Estimated by a model fitted to DFT

[estimated r2SCAN+rVV10] P63/mmc Na3As(10-10) deposited on Fm-3m Na2O(111): ideal work of separation (W_sep) = 0.36 J m⁻²
[estimated r2SCAN+rVV10] Ag(001) bonded to B-terminated aluminium diboride-structured ScB2(0001) (remark: this method has passed no lab check, and failed one on pairs that react): separation work = 2.89 J m⁻²
[estimated r2SCAN+rVV10] I4/mmm XeF2(101) deposited on P-43m Cu3VSe4(100): ideal work of separation (W_sep) = 0.49 J m⁻²
[estimated r2SCAN+rVV10] P4/mbm Mo3B2(100) deposited on Pm-3m VIr3(100): ideal work of separation (W_sep) = 6.06 J m⁻²
[estimated r2SCAN+rVV10] Fm-3m Ac(110) on Im-3m Mo(111): ideal work of separation (W_sep) = 2.88 J m⁻²
[estimated r2SCAN+rVV10] P42/mnm MoO2(100) deposited on Pnma SrCO3(100) (remark: this method failed a lab check: work of separation): ideal work of separation (W_sep) = 1.11 J m⁻²
[estimated r2SCAN+rVV10] Pm-3n V3Sb(111) on P63/mmc Zr3Al3C5(0001): ideal work of separation (W_sep) = 3.39 J m⁻²
[estimated r2SCAN+rVV10] Pbcn V2C(010) deposited on P6/mmm BaAg5(0001): ideal work of separation (W_sep) = 2.25 J m⁻²
[estimated r2SCAN+rVV10] Fd-3m ZrW2(100) deposited on Fm-3m Cs2ZrCl6(100) (remark: this method failed a lab check: work of separation): ideal work of separation (W_sep) = 0.55 J m⁻²
[estimated r2SCAN+rVV10] R-3m KDyS2(0001) deposited on P2/c GdTaO4(010): ideal work of separation (W_sep) = 0.33 J m⁻²
[estimated r2SCAN+rVV10] P-3m1 HfSe2(0001) deposited on R-3m Ca2Pt3O8(0001): ideal work of separation (W_sep) = 0.55 J m⁻²
[estimated r2SCAN+rVV10] P4/mmm MnIr(101) deposited on P212121 BeO2H2(011) (remark: this method failed a lab check: work of separation): ideal work of separation (W_sep) = 0.78 J m⁻²
[estimated r2SCAN+rVV10] I4/mmm Pt2Si(112) deposited on P63mc BeO(10-10) (remark: this method failed a lab check: work of separation): ideal work of separation (W_sep) = 0.67 J m⁻²
[estimated r2SCAN+rVV10] Pnma Ni2Si(001) on F-43m BN(100) (remark: this method failed a lab check: work of separation): ideal work of separation (W_sep) = 3.28 J m⁻²
[estimated r2SCAN+rVV10] P4/nmm LaSF(001) deposited on Pm-3m UO3(100): ideal work of separation (W_sep) = 0.76 J m⁻²
[estimated r2SCAN+rVV10] P213 CoSi(111) deposited on P-3m1 ZrS2(0001) (remark: this method failed a lab check: work of separation): ideal work of separation (W_sep) = 1.81 J m⁻²
[estimated r2SCAN+rVV10] I4/mmm Na2HgO2(001) on F-43m CuBr(110): ideal work of separation (W_sep) = 0.21 J m⁻²
[estimated r2SCAN+rVV10] Cmcm ScGe(001) deposited on P63/mmc Cd(0001): ideal work of separation (W_sep) = 1.29 J m⁻²
[estimated r2SCAN+rVV10] P21/c Ca3WO6(001) on Pbcm TlF(001): ideal work of separation (W_sep) = 1.21 J m⁻²
[estimated r2SCAN+rVV10] P6/mmm HfB2(10-11) deposited on Fm-3m Rh(100): ideal work of separation (W_sep) = 4.97 J m⁻²
[estimated r2SCAN+rVV10] Cmcm YGe3(010) on Imma BaPbO3(121) (remark: this method failed a lab check: work of separation): ideal work of separation (W_sep) = 4.51 J m⁻²
[estimated r2SCAN+rVV10] P4/mbm Ta3B2(100) deposited on P-62m Pt2Ge(10-10): ideal work of separation (W_sep) = 4.42 J m⁻²
[estimated r2SCAN+rVV10] Zn(0001) bonded to HfO2(210) (polar orthorhombic hafnia type) (remark: this method failed a lab check: a work of adhesion's change between two substrates): separation work = 0.83 J m⁻²
[estimated r2SCAN+rVV10] Pnma MoGe2(001) on R-3 ZnPtF6(01-12) (remark: this method failed a lab check: work of separation): ideal work of separation (W_sep) = 1.43 J m⁻²
[estimated r2SCAN+rVV10] Pm-3m TmTl(111) on P63/mmc V2AlC(0001): ideal work of separation (W_sep) = 3.04 J m⁻²
[estimated r2SCAN+rVV10] I4/mmm In(001) deposited on Fm-3m ScSe(100): ideal work of separation (W_sep) = 0.9 J m⁻²
[estimated r2SCAN+rVV10] P63/mmc Ru(0001) on I4/mcm Fe2B(211): ideal work of separation (W_sep) = 4.79 J m⁻²
[estimated r2SCAN+rVV10] P-3m1 PtTe2(0001) deposited on Fm-3m Ni(110): ideal work of separation (W_sep) = 2.36 J m⁻²
[estimated r2SCAN+rVV10] P63/mmc Os(0001) on I4/mcm Hf2Si(001): ideal work of separation (W_sep) = 5.21 J m⁻²
[estimated r2SCAN+rVV10] I-42d MgSiAs2(100) on P63/mmc Sc2O2S(0001): ideal work of separation (W_sep) = 0.87 J m⁻²
[estimated r2SCAN+rVV10] I4/mmm WSi2(001) deposited on P4/mmm TiAl(001): ideal work of separation (W_sep) = 5.03 J m⁻²
[estimated r2SCAN+rVV10] F-43m BAs(100) on Fm-3m RbCl(100): ideal work of separation (W_sep) = 0.44 J m⁻²